Calculated results with some random noise added

[approximate HSE06] monoclinic HfO2 in P2_1/c, no. 14, N_O–Si_Hf (remark: N_O–Si_Hf(+5) can rearrange into a lower defect): binding energy (positive if they attract) (N_O(+4) + Si_Hf(+1) → N_O–Si_Hf(+5)) = 1.98 eV
[approximate HSE06] 4H-SiC in P6_3mc, no. 186, Be_Si–O_i (remark: Be_Si–O_i can rearrange into a lower defect): binding energy (positive if they attract) (Be_Si(-2) + O_i(0) → Be_Si–O_i(-2)) = 0.8 eV